Estimates, from a fitted model

Table. ML-estimated bulk modulus [GPa].
LaMn0.77Fe0.23O3 140
V₃AlO₉ 45
BaYbGe4N7 150
FeZn₃Ta₃ 180
Y₀.₀₈ZrN₀.₉₂ (Fm-3m) 220
Rh₃Ca₅F₁₉ 62
RhTlS₃ 48
BaKF₃ 40
Ge5O(AsO4)6 60
Rb2Ce(PO4)2 47
MnAlCl4 15
Rb₁₁O₃ 6.0
Bi₂DyN₂ 64
InOI 33
ZnBe 90
Ta₀.₃₃O₀.₇Se₂ 20